Estimated by a model fitted to DFT

Calculations on a Mn–Y defect pair (Mn_Al–Y_Al) in wurtzite AlN (space group P6₃mc) with ML-estimated HSE06 hybrid DFT (remark: shallow levels aren't counted) yield a (−1/0) acceptor level above the valence band of 2.44 eV.